## BOF (boron fluoride oxide) (space group Pmmn)
ML-DFT (r2SCAN) results
Young's modulus: 68 GPa

## RbCs2AsO4 (space group Imm2)
ML-DFT (r2SCAN) results
electron mass (along c): 0.46 m_e